ML-r2SCAN+rVV10 predicts that amorphous Si55Zr45 oxide (remark: a learned potential made the glass) has an E of 83 GPa.
ML-r2SCAN+rVV10 gives glassy S-K-As-Sb (19 at.% K, 8 at.% As and 7 at.% Sb, balance S) (remark: a learned potential made the glass) an E of 14.5 GPa.
ML-r2SCAN+rVV10 gives amorphous As4S81Se15 (remark: a learned potential made the glass) an E of 10.6 GPa.
ML-r2SCAN+rVV10 gives amorphous Sb77Se21S2 (remark: a learned potential made the glass) an E of 28.1 GPa.
ML-r2SCAN+rVV10 gives glassy silicon yttrium zirconium aluminum oxide (Si0.63Y0.19Zr0.14Al0.04O1.885) (remark: a learned potential made the glass) an E of 81 GPa.
ML-r2SCAN+rVV10 predicts that amorphous Ag8Se14Ge12O66 (remark: a learned potential made the glass) has an E of 44.2 GPa.
ML-r2SCAN meta-GGA predicts that melt-quenched amorphous Zr-Ni-P (26 at.% Ni and 26 at.% P, balance Zr) (remark: a learned potential made the glass; the modulus is about 15% above a fully relaxed glass's) has an E of 131 GPa.
ML-r2SCAN+rVV10 predicts that amorphous B29Se53Te18 (remark: a learned potential made the glass) has an E of 18.6 GPa.
ML-r2SCAN+rVV10 predicts that amorphous Zn91In9 oxide (remark: a learned potential made the glass) has an E of 90 GPa.
ML-r2SCAN+rVV10 predicts that glassy ZrTiHfON (21.5 at.% Zr, 10.8 at.% Ti, 9.1 at.% Hf, 10.6 at.% O and 48.1 at.% N) (remark: a learned potential made the glass) has an E of 162 GPa.
ML-r2SCAN+rVV10 predicts that amorphous Si69Pd27Al4 oxide (remark: a learned potential made the glass) has an E of 62 GPa.
ML-r2SCAN+rVV10 gives amorphous Si82Al12Zr4Y2 oxynitride with 48% N (remark: a learned potential made the glass) an E of 160 GPa.